Rough figures, taken from calculations and perturbed at random.

Note that the approximate DFT-r2SCAN (0/−1) defect level above the top of the valence band for interstitial C next to interstitial F in 4H-SiC (P63mc) (remark: the host may rearrange around C_i–F_i(0)) is about 2.10 eV.
For a system consisting of an aluminum–vacancy defect pair (Al_Zr–V_O) in ordered Hf0.5Zr0.5O2 (Pc, #7, an ordered alloy), the approximate DFT-r2SCAN (+2/+1) defect level above the top of the valence band is -0.06 eV.
Next is a chlorine–gallium defect pair (Cl_O–Ga_Al) in corundum (aluminium oxide), where approximate DFT-HSE06 puts the (+2/+1) defect level above the top of the valence band at -0.1 eV.
The (−2/−3) defect level above the top of the valence band that approximate DFT-r2SCAN assigns to a gallium–silicon defect pair (Ga_Sb–Si_Sb) in zincblende gallium antimonide (F-43m, #216) is about 0.80 eV.
The entry for a sulfur–strontium defect pair (S_O–Sr_Hf) in monoclinic hafnium dioxide (remark: S_O–Sr_Hf(+4) may not be converged) records the approximate DFT-HSE06 (+4/+2) defect level above the top of the valence band as 1.7 eV.
For the (+3/+2) defect level above the top of the valence band for a calcium–nitrogen defect pair (Ca_La–N_O) in rhombohedral lanthanum aluminum oxide, the approximate PBE0 value is about 1.49 eV.
Method: approximate PBE0; property: (+1/0) defect level above the top of the valence band; structure: Al on B's site next to C on B's site in h-BN (P63/mmc); value: 4.29 eV.
For a chlorine–vacancy defect pair (Cl_S–V_S) in tungstenite (tungsten disulphide) (P63/mmc, #194), the (0/−1) defect level above the top of the valence band expected from approximate DFT-r2SCAN is 0.85 eV.
The value we adopt for the approximate DFT-HSE06 (+2/0) defect level above the top of the valence band of a hydrogen–hydrogen defect pair (H_i–H_i) in alpha-beryllia is about 4.59 eV.
If you need the (−2/−3) defect level above the top of the valence band for Mg on Zr's site next to Nb on Zr's site in monoclinic ZrO2 (P21/c), approximate DFT-r2SCAN gives 4.20 eV.
The approximate DFT-HSE06 result for the (+1/0) defect level above the top of the valence band of an iron–silicon defect pair (Fe_Ga–Si_Ga) in wurtzite gallium(III) nitride (P63mc, #186) is 2.1 eV.
Within the approximate PBE0 approximation, the (−2/−4) defect level above the top of the valence band for a strontium–strontium defect pair (Sr_Zr–Sr_Zr) in monoclinic zirconium oxide (P21/c, #14) (remark: the host may rearrange around Sr_Zr–Sr_Zr(-2)) takes the value 2.83 eV.
The approximate DFT-HSE06 data give the (+2/0) defect level above the top of the valence band for S on As's site next to Te on As's site in zinc-blende GaAs (F-43m) (remark: the host may rearrange around S_As–Te_As(0)) as about 1.10 eV.
Next is an aluminum–lanthanum defect pair (Al_Si–La_Hf) in hafnium orthosilicate (I41/amd, #141) (remark: Al_Si–La_Hf can rearrange into a lower defect), where approximate DFT-r2SCAN puts the (−1/−2) defect level above the top of the valence band at 0.22 eV.
Going by approximate PBE0, the (0/−1) defect level above the top of the valence band for fluorine at an interstitial site in bixbyite indium sesquioxide (remark: F_i can rearrange into a lower defect) should be about 1.46 eV.
With the approximate DFT-r2SCAN functional, the (+2/+1) defect level above the top of the valence band for a carbon–magnesium defect pair (C_Si–Mg_Si) in alpha-quartz silicon dioxide (remark: C_Si–Mg_Si(+2) can rearrange into a lower defect; the host may rearrange around C_Si–Mg_Si(+2); the host may rearrange around C_Si–Mg_Si(+1); C_Si–Mg_Si can rearrange into a lower defect) works out to -0.30 eV.
The value we adopt for the approximate DFT-HSE06 (0/−1) defect level above the top of the valence band of a calcium–zinc defect pair (Ca_Al–Zn_Al) in alpha-aluminium oxide is 1.3 eV.
In approximate DFT-HSE06, the (−1/−3) defect level above the top of the valence band associated with a germanium–fluorine defect pair (Ge_Zr–F_i) in monoclinic zirconium oxide (P21/c, #14) (remark: Ge_Zr–F_i can rearrange into a lower defect) is 3.23 eV.
